Surrogate-model predictions

tungstenite (WS2) [P63/mmc], nearest-neighbor pair of substitutional Zn on the W sublattice and In replacing a W atom / ML-predicted HSE06 (remark: shallow levels aren't counted) / thermodynamic 0/-1 level above the valence band: 0 eV
α-quartz SiO2 [P3221], aluminum in place of one silicon atom paired with potassium at a silicon site / ML-HSE06 (remark: shallow levels aren't counted) / transition level for +2/+1 relative to the VBM: 0.33 eV
β-Ga2O3 [C2/m], Te_O substitution next to a H_i interstitial / estimated HSE06 (remark: shallow levels aren't counted) / energy of the +5/+3 transition above the valence band top: 0.63 eV
θ-Al2O3 [C2/m], one Sc atom in place of a host Al atom paired with Li substituting for Al at nearest-neighbour distance / ML-predicted HSE06 (remark: shallow levels aren't counted) / transition level for +1/0 relative to the VBM: 0.54 eV
zinc-blende BAs, Cl interstitial beside interstitial Cl / surrogate HSE06 (remark: shallow levels aren't counted) / 0/-1 thermodynamic level (from VBM): 1.7 eV
wurtzite GaN [P63mc], In on the Ga sublattice adjacent to Cl occupying one N site / ML-predicted HSE06 (remark: shallow levels aren't counted) / transition level above valence band (+2/0): 2.89 eV
silicon, nearest-neighbour configuration of the Co interstitial and one Au atom in place of a host Si atom / estimated HSE06 (remark: shallow levels aren't counted) / thermodynamic 0/-1 level above the valence band: 0.76 eV
monoclinic HfO2, complex of an Al atom occupying a Hf site and Sr at a Hf site / ML-predicted HSE06 (remark: shallow levels aren't counted) / thermodynamic charge transition level (0/-1) from the valence band: 0.8 eV
4H-SiC, nearest-neighbour configuration of a single Na interstitial and a single Cl atom replacing C / ML-HSE06 (remark: shallow levels aren't counted) / ε(0/-1) above the valence band maximum: 3.13 eV
diamond (C), extra, interstitial N atom beside Y on the C site / estimated HSE06 (remark: shallow levels aren't counted) / -1/-2 thermodynamic level (from VBM): 4.69 eV
Hf0.5Zr0.5O2 in hafnia's polar orthorhombic form, with Hf and Zr in alternate (001) planes, complex of a single W atom replacing Hf and B occupying one Hf site at nearest-neighbour separation / estimated HSE06 (remark: shallow levels aren't counted) / thermodynamic 0/-1 level above the valence band: 3.78 eV
InGaZnO4 [P2/m], Ge at a site normally held by Zn with Re at a site normally held by Zn as its nearest neighbour, an ordered alloy / surrogate HSE06 (remark: shallow levels aren't counted) / +5/+4 thermodynamic level (from VBM): 1.21 eV
cubic CdTe, complex of the cadmium vacancy and a nitrogen atom at an interstitial site / ML-HSE06 (remark: shallow levels aren't counted) / 0/-1 thermodynamic level (from VBM): 0.8 eV
cubic Y2O3 [Ia-3], Zn on Y's site next to interstitial O / ML-predicted HSE06 (remark: shallow levels aren't counted) / -1/-3 level relative to the VBM: 2.48 eV
rock-salt MgO, Re on Mg's site next to interstitial Cr / ML-estimated HSE06 (remark: shallow levels aren't counted) / ε(+1/0) above the valence band maximum: 4.87 eV
diamond-cubic Ge [Fd-3m], Co_Ge substitutional defect immediately neighbouring In substituting for Ge / ML-HSE06 (remark: shallow levels aren't counted) / 0/-1 level relative to the VBM: 0.16 eV